Nb3Fe3C4 (R-3c) by ML-r2SCAN -> reflectance at 633 nm 55.0 %
NiLa₂SiN (P2₁/m, monoclinic) by ML-r2SCAN -> reflectance at 633 nm 39.7 %
PtTa₃Zr₁₅CaN₁₇ (Pmm2, orthorhombic) by ML-r2SCAN -> reflectance at 633 nm 66.3 %
Sr2MgAu (R3m) by ML-r2SCAN+rVV10 -> reflectance at 633 nm 70.1 %
Pt₂Mg₃Sr₂ (C2/m, monoclinic) by ML-r2SCAN -> reflectance at 633 nm 66.2 %
IrTiLa (P4/nmm, tetragonal) by ML-r2SCAN -> reflectance at 633 nm 48.8 %
AgIn12As3 (P4/mmm) by ML-r2SCAN -> reflectance at 633 nm 79.5 %
Y₃Lu₂Si₆Ir₂Rh₆ (I4/mmm, tetragonal) by ML-r2SCAN -> reflectance at 633 nm 52.4 %
RuPdOs₂Mo₂V₆ (Cmcm, orthorhombic) by ML-r2SCAN -> reflectance at 633 nm 62.5 %
NiMgSr₂Ba (P4/mmm, tetragonal) by ML-r2SCAN -> reflectance at 633 nm 54.0 %
Rh₆Er₂C (P4/mmm, tetragonal) by ML-r2SCAN -> reflectance at 633 nm 54.8 %
CoZrGe₂ (Cmcm, orthorhombic) by ML-r2SCAN -> reflectance at 633 nm 49.6 %
Pd₂FeHf (P4/mmm, tetragonal) by ML-r2SCAN -> reflectance at 633 nm 54.6 %
SrGa2AlGe (Imm2) by ML-r2SCAN -> reflectance at 633 nm 57.2 %
Sc₄GeTeS₂ (P2/m, monoclinic) by ML-r2SCAN -> reflectance at 633 nm 39.2 %
AgRh₈Nb₃ (R3m, rhombohedral) by ML-r2SCAN -> reflectance at 633 nm 65.0 %
MnLaGeF (P4/nmm, tetragonal) by ML-r2SCAN -> reflectance at 633 nm 42.4 %
Zn₃Ag₂PdCa₃ (P4/mmm, tetragonal) by ML-r2SCAN -> reflectance at 633 nm 75.6 %
Mn₃Mg₄Ge (R3̄m, rhombohedral) by ML-r2SCAN -> reflectance at 633 nm 62.2 %
Re₄MgSc₅ (P4/mmm, tetragonal) by ML-r2SCAN -> reflectance at 633 nm 50.3 %
Hf3Sr2Sn2 (C2/m) by ML-r2SCAN -> reflectance at 633 nm 46.4 %
Rh₂Ca₆Ga (C2/m, monoclinic) by ML-r2SCAN -> reflectance at 633 nm 56.3 %
Y4VZn5Cu2W8 (P2/m) by ML-r2SCAN -> reflectance at 633 nm 56.6 %
Ba2Pd6PtP (C2/m) by ML-r2SCAN -> reflectance at 633 nm 51.8 %